# Predictions of a model fitted to DFT for real and hypothetical materials (not simulated directly)

We ran ML-r2SCAN+rVV10 on the cubic K$_2$PdCl$_6$(110)/tetragonal Mo$_2$N(100) interface (remark: this method failed a lab check) and found that its interfacial work of separation is 1.8 J/m2.